Surrogate-model predictions for real and hypothetical materials

When AgIn₁₅O₁₁ (space group P4/mmm) is calculated with ML-DFT (PBEsol), the predicted band gap is 0.0 eV.

When HfTa2O7 (space group Pnna) is calculated with ML-DFT (r2SCAN), the electronic permittivity is 4.8.

We ran ML-r2SCAN+rVV10 on amorphous N66Y19Zn15 oxide (remark: a learned potential made the glass) and found that its density is 4.0 g/cm³.

We ran ML-hybrid DFT (HSE06) on a (100)-oriented surface of half-Heusler LiAlSi (from the bulk band edges) and found that its ionization potential is 4.1 eV.

We ran ML-DFT (r2SCAN) on Ir4CuZn5 (space group P4/mmm) and found that its predicted band gap is 0.0 eV.

When TlMgPaBr₆ (space group C2) is calculated with ML-hybrid DFT (HSE06), the predicted band gap is 2.4 eV.

We ran ML-r2SCAN+rVV10 with HSE06 band edges on Cmcm ZrSi2(010) on P63/mmc SrAgP(10-12) (remark: this method failed a lab check) and found that its electron barrier is 0.7 eV.

We ran ML-DFT (r2SCAN) on non-crystalline Si₀.₇₉La₀.₂₁O₁.₂₄₁N₀.₄₃₆ (remark: a learned potential made the glass) and found that its formation energy is -2.5 eV/atom.

We ran ML-r2SCAN+rVV10 on C₄H₉GeO (space group P2₁/c) and found that its mean electron effective mass is 2.1 electron masses.

When non-crystalline In₂₆Se₇₄ is calculated with ML-DFT (r2SCAN) (remark: a learned potential made the glass), the static dielectric constant is 17.

We ran ML-DFT (r2SCAN) on YMg4MnGe3Mo (space group P-4m2) and found that its predicted band gap is 0.0 eV.

We ran ML-r2SCAN+rVV10 on germanium(IV) sulfide (space group P4₂/nmc) (temperature: 300) and found that its mean lattice thermal conductivity with one isotope of each element at 300 K by the Boltzmann equation in r2SCAN is 27 W/(m K).

When the Co–Dy exchange defect in monoclinic Dy2Co3Si5 (space group C2/c) (charge: 0) is calculated with ML-DFT (r2SCAN), the energy to exchange two nearby atoms is 4.4 eV.

When ordered EuAu₂Ga₁.₅Al₀.₅ (space group P4̄m2) is calculated with ML-DFT (r2SCAN), the plasma frequency is 4.1 eV.

When Gd₂Mo₄O₁₅ (space group P1̄) is calculated with ML-DFT (r2SCAN), the formation energy is -2.6 eV per atom.

We ran ML-r2SCAN+rVV10 on non-crystalline S₉Ge₁₂Te₇₃Se₆ (remark: a learned potential made the glass) and found that its density is 5.2 g/cm³.